Output of a DFT surrogate for real and hypothetical materials (not first-principles results).

Formula  Functional  Remark  Work of separation [J/m²]
double-layer Sr₂CuO₂Br₂  ML-r2SCAN+rVV10  this method failed a lab check  0.297
bilayer ZrTeS4  ML-r2SCAN+rVV10  this method failed a lab check  0.254
bilayer CrRbP2Te6  ML-r2SCAN+rVV10  this method failed a lab check  0.269
bilayer Ni2Sb2Se5  ML-r2SCAN+rVV10  this method failed a lab check  0.390